Estimates, from a fitted model

For each compound: ML-estimated highest phonon frequency [cm⁻¹]; ML-estimated atomic volume [Å^3]; ML-estimated polycrystalline Young's modulus [gigapascals]
AgS2Br (P21/c) = 423 24.5 21
CaH2RuBrO3 = 2389 13.17 57
K9Zn4Br17 = 221 33.4 17
Ga2W3N6 = 809 10.57 340
Ga4GeS4 (Pa-3, No. 205) = 375 21.5 71
Rb2MgGeO4 (Pc) = 815 16.92 64
ZrGe (zirconium monogermanide) = 265 18.64 190
LuMnB4 = 911 9.32 430